ML estimates for real and hypothetical materials (not simulated directly).

[ML-HSE06+SOC] MgS0.25Se0.6875Te0.0625–InxAl1−xP (x = 0.875) heterointerface, strained to InP (001) (remark: this method failed a lab check): hole barrier from the first layer into the second = -1.03 eV
[ML-DD-RSH-CAM] Bi2TeO6 (P21/c), Br_Te center (remark: further charges may be stable): transition level above valence band (+1/0) = 2.63 eV
[ML-r2SCAN+rVV10] amorphous IGTO (In:Sn:Ga = 44:43:13) (remark: a learned potential made the glass): Young's modulus = 119 GPa
[ML-DFT (r2SCAN)] (51-1)-oriented Ba3La3Ga8Ni2Pt10 surface (C2/m): surface energy = 0.90 J/m²
[ML-r2SCAN+rVV10] nickel(111) contact to phosphorene monolayer: unrelaxed work of separation = 3.15 J/m²
[ML-r2SCAN+rVV10] amorphous germanium tantalum barium lanthanum oxide (Ge0.79Ta0.11Ba0.06La0.04O1.975) (remark: a learned potential made the glass): density = 4.59 g/cm³
[ML-r2SCAN+rVV10] orthorhombic Pd3S(111) deposited on hexagonal potassium bismuthide (0001) (remark: this method failed a lab check): work of separation = 1.39 J/m²
[ML-hybrid DFT (HSE06)] Cs3La3Ga2O9 (Immm), (001) surface, from the bulk band edges: ionization potential = 3.49 eV